Machine-learning estimates (not first-principles results).

1. C2/c SrGeO3(10-1) on P4mm PbTiO3(100): ML-r2SCAN+rVV10 with HSE06 band edges valence offset (film less substrate) -1.8 eV
2. NaSr$_{6}$In$_{2}$O$_{6}$ (I4/mmm): ML-r²SCAN bulk modulus 65 GPa